Estimates, from a fitted model

Columns: ML-estimated Debye temperature [kelvins]; ML-estimated modulus of rigidity [GPa]; ML-estimated bulk modulus B [GPa]; ML-estimated thermal conductivity [W/(m K)]
CSc6V6 [Fd-3m]: 370 42.0 101 4.6
B2Ca3Co7 [R-3m, No. 166]: 370 50 115 6.5
CCeCo2Mo2: 330 66 188 7.8
Cr2In3Sm4: 230 32.2 64 1.9
Ni4PrSb12: 260 46.2 86 10
Sr2ScReO6: 480 73 171 3.8
SmNb3S6 [P6322]: 370 56 97 3.6
Ni0.51Be0.49: 560 72 172 110